YScNi2 (space group P4/mmm) by ML-DFT (r2SCAN) → interband part of Im ε(ω) at a photon energy of 3 eV 11
SnMo4Sr2Sb3 (space group P-4m2) by ML-r²SCAN+rVV10 → electronic DOS at the Fermi energy 0.48 per eV per atom
Hf6Al6CoGe4Rh (space group I4/mmm) by ML-DFT (r2SCAN) → interband part of Im ε(ω) at a photon energy of 1.5 eV 24
Mn2Ti8Ca6Si8Ge (space group Immm) by ML-DFT (r2SCAN) → interband part of Im ε(ω) at a photon energy of 1.25 eV 19
Y4Ge6Te2Pt3O22 (space group P3121) by ML-DFT (r2SCAN) → predicted minimum direct band gap 2.1 eV
Ge2BiTe5AsSe3 (space group P4/mmm) by ML-r²SCAN+rVV10 → rms electron group velocity at EF 7.1 ×10⁵ m/s
C22H20F12HgN4P2 (space group P-1) by ML-r²SCAN+rVV10 → elastic tensor component C33 27 GPa
AlBeGeN3 (space group Cc) by ML-DFT (r2SCAN) → electron-polaron mass m_pol 0.39 mₑ